Formula  Space group  Theory  Vibrational free energy (600 K) [meV/atom]
AgF$_7$Li$_2$Ni$_2$  Cc, no. 9  ML-r2SCAN  -86